Estimated by a model fitted to DFT

Formula & Functional & Remark & Result \\
\hline
F-43m BAs(111)B on P-3m1 Nd2O3(0001) & estimated r2SCAN+rVV10 & - & work of separation per unit area 1.25 J/m2 \\
Pm-3m HfRu(110) on top of Pnnm RuSb2(010) & estimated r2SCAN+rVV10 & this method failed a lab check: work of separation & work of separation per unit area 2.49 J/m2 \\
AgMg(110) on PdCoO2(01−12) (delafossite structure) & estimated r2SCAN+rVV10 & this method has passed no lab check, and failed one on pairs that react & interface separation energy 2.05 J/m2 \\
Fd-3m LaMg2(110) on top of Fm-3m TiC(100) & estimated r2SCAN+rVV10 & - & work of separation per unit area 2.15 J/m2 \\
P63/mmc Co(10-10) on top of I41/amd YSi2(103) & estimated r2SCAN+rVV10 & - & work of separation per unit area 3.2 J/m2 \\
Fm-3m Th(110) on top of R-3m SrCN2(01-12) & estimated r2SCAN+rVV10 & this method failed a lab check: work of separation & work of separation per unit area 0.87 J/m2 \\
Immm Ti3B4(001) on top of P63mc AlN(11-20) & estimated r2SCAN+rVV10 & this method failed a lab check: work of separation & work of separation per unit area 2.04 J/m2 \\
Fm-3m Pd(110) on top of Pnma GdScO3(110) & estimated r2SCAN+rVV10 & this method failed a lab check: work of separation & work of separation per unit area 1.55 J/m2 \\
F-43m ZnSe(110) on top of Fdd2 Ba3P4(010) & estimated r2SCAN+rVV10 & - & work of separation per unit area 0.81 J/m2 \\
P63/m Nb3Te4(10-10) on top of P-421m AgYTe2(001) & estimated r2SCAN+rVV10 & this method failed a lab check: work of separation & work of separation per unit area 0.68 J/m2 \\
Fm-3m La(111) on Pm-3m LaB6(111) & estimated r2SCAN+rVV10 & - & work of separation per unit area 2.13 J/m2 \\
Fm-3m YH2(111) on top of P63/mmc Pm(0001) & estimated r2SCAN+rVV10 & - & work of separation per unit area 1.81 J/m2 \\
I41md NbAs(001) on P63/mmc Ta4AlC3(0001) & estimated r2SCAN+rVV10 & - & work of separation per unit area 4.53 J/m2 \\
P63/mmc Ti2AlC(0001) on top of Pm-3m SrTiO3(100) & estimated r2SCAN+rVV10 & this method failed a lab check: work of separation & work of separation per unit area 3.25 J/m2 \\
Pnnm PtGe2(010) on top of C2/m CoGe(110) & estimated r2SCAN+rVV10 & - & work of separation per unit area 2.82 J/m2 \\
P6/mmm FeSn(10-10) on top of P63/mmc TaS2(0001) & estimated r2SCAN+rVV10 & - & work of separation per unit area 1.15 J/m2 \\
Pm-3m Cu3Au(111) on top of P-3m1 Mg3Sb2(0001) & estimated r2SCAN+rVV10 & this method failed a lab check: work of separation & work of separation per unit area 1.46 J/m2 \\
Pnma LaGaO3(100) on P-4m2 AlGaAs2(100) [zincblende (110)] & estimated r2SCAN+rVV10 & - & work of separation per unit area 1.99 J/m2 \\
Pm-3m TbMg(111) on top of I4/mmm TiAl3(101) & estimated r2SCAN+rVV10 & - & work of separation per unit area 2.65 J/m2 \\
Pm-3m ScAl3(100) on Pm-3m TmAu(100) & estimated r2SCAN+rVV10 & - & work of separation per unit area 2.64 J/m2 \\
Pm-3m TmAu(100) on top of Fm-3m Ag(100) & estimated r2SCAN+rVV10 & - & work of separation per unit area 2.48 J/m2 \\
P63/mmc Tc(0001) on top of I41/amd TiO2(101) & estimated r2SCAN+rVV10 & this method failed a lab check: work of separation & work of separation per unit area 1.52 J/m2 \\
Fm-3m Rb2O(111) on top of Fm-3m Rb2PbCl6(111) & estimated r2SCAN+rVV10 & - & work of separation per unit area 0.88 J/m2 \\
P-3m1 Mg3Sb2(10-11) on top of I-42d ZnCN2(100) & estimated r2SCAN+rVV10 & - & work of separation per unit area 0.64 J/m2 \\
P-3m1 Ta2C(0001) on Pnma Pd3B(001) & estimated r2SCAN+rVV10 & - & work of separation per unit area 4.46 J/m2 \\
Fm-3m Ag(100) on top of P63/mmc Co(10-10) & estimated r2SCAN+rVV10 & - & work of separation per unit area 2.51 J/m2 \\
I4/mcm Zr2Si(001) on top of I4/mmm Mn2Au(103) & estimated r2SCAN+rVV10 & - & work of separation per unit area 3 J/m2 \\
Fm-3m Mg2Si(111) on R-3m Bi4Te3(10-14) & estimated r2SCAN+rVV10 & - & work of separation per unit area 0.8 J/m2 \\
Fm-3m K2SiF6(110) on top of Pnma CaTiO3(001) & estimated r2SCAN+rVV10 & - & work of separation per unit area 0.51 J/m2 \\
Pm-3m ThRh3(100) on R-3m Ba2NF(10-14) & estimated r2SCAN+rVV10 & this method failed a lab check: work of separation & work of separation per unit area 2.34 J/m2 \\
Fm-3m Ir(100) on top of Fm-3m Ac(110) & estimated r2SCAN+rVV10 & - & work of separation per unit area 4.1 J/m2 \\
Fm-3m Pt(110) on P4/mbm V3B2(100) & estimated r2SCAN+rVV10 & - & work of separation per unit area 6.24 J/m2 \\